Crystal & Method & Remark & Mass density ρ$_{m}$ [g/cm^3] \\
\hline
amorphous Ge37Si18Te31S14 & ML-r2SCAN+rVV10 & a learned potential made the glass & 4.45 \\
89TeO$_{2}$–11HfO$_{2}$ glass (mol%) & ML-r2SCAN+rVV10 & a learned potential made the glass & 5.87 \\
48.1Bi$_{2}$O$_{3}$–38.5PbO–13.3BaO glass (mol%) & ML-r2SCAN+rVV10 & a learned potential made the glass & 7.90 \\
amorphous Sb28As17Se55 & ML-r2SCAN+rVV10 & a learned potential made the glass & 5.01 \\
84.2CaO–5.3In$_{2}$O$_{3}$–10.5MgO glass (mol%) & ML-r2SCAN+rVV10 & a learned potential made the glass & 3.38 \\
amorphous Zn55In28Sn17 oxide & ML-r2SCAN+rVV10 & a learned potential made the glass & 6.27 \\
amorphous Hf41Al33Zr26 oxide & ML-r2SCAN+rVV10 & a learned potential made the glass & 6.70 \\
La$_{0.7}$Hf$_{0.21}$Zr$_{0.09}$O$_{0.66}$N$_{0.66}$ glass & ML-r2SCAN+rVV10 & a learned potential made the glass & 6.75 \\
76.5HfO$_{2}$–23.5Ta$_{2}$O$_{5}$ glass (mol%) & ML-r2SCAN+rVV10 & a learned potential made the glass & 8.85 \\
Zr$_{0.55}$Al$_{0.25}$Si$_{0.2}$O$_{1.507}$N$_{0.245}$ glass & ML-r2SCAN+rVV10 & a learned potential made the glass & 4.44 \\
72B$_{2}$O$_{3}$–28In$_{2}$O$_{3}$ glass (mol%) & ML-r2SCAN+rVV10 & a learned potential made the glass & 3.67 \\
amorphous Ti76Pb24 oxide & ML-r2SCAN+rVV10 & a learned potential made the glass & 5.30 \\
non-crystalline Co$_{60}$Ta$_{24}$P$_{16}$ & ML-r2SCAN & a learned potential made the glass & 11.30 \\
amorphous Si78B22 oxynitride with 19% N & ML-r2SCAN+rVV10 & a learned potential made the glass & 2.27 \\
94.2MgO–5.8Al$_{2}$O$_{3}$ glass (mol%) & ML-r2SCAN+rVV10 & a learned potential made the glass & 2.95 \\
amorphous W55Pt24Co17B4 & ML-r2SCAN & a learned potential made the glass & 16.62 \\